amorphous Y43Si27Al18Ta12 oxide / ML-DFT (r2SCAN) (remark: a learned potential made the glass) / formation energy -3.35 eV/atom
monolayer α-In2Se3 (octahedral In down) on TiC(100) / ML-r2SCAN+rVV10 with HSE06 band edges (remark: this method failed a lab check) / electron barrier -0.37 eV
a-SiO<sub>2</sub>/a-HfO<sub>2</sub> heterostructure with a ternary oxide interlayer of 50 cation% Nb and 50 cation% Yb at a cation sheet density of 10.9×10¹⁴ cm⁻² / ML-DFT (r2SCAN) (remark: a learned potential made the glass; this method failed a lab check; the HfO2 is largely crystalline) / threshold shift -0.084 V
Hf<sub>6</sub>Zr<sub>3</sub>S<sub>2</sub>O (space group Cmmm) / ML-r2SCAN, quasi-harmonic to first order / mean linear thermal expansion at 300 K by r2SCAN 7.4 10⁻⁶/K
SrYAl<sub>3</sub>O<sub>7</sub> (space group Cmm2), vacancy-mediated oxygen self-diffusion, ion charge: -2, path: the easiest / ML-HSE06 on a learned potential's paths / migration barrier 0.77 eV
melt-quenched amorphous TaNbWO<sub>x</sub> (Ta:Nb:W = 77:20:3) / ML-r2SCAN+rVV10 (remark: a learned potential made the glass) / Young's modulus 84 GPa
Sb (space group R-3m), dilute Ga solute / ML-r2SCAN+rVV10 / heat of solution from its element 0.24 eV
CaPtAl<sub>9</sub> (space group P6<sub>3</sub>/mmc) / ML-hybrid DFT (HSE06) / estimated band gap 0.00 eV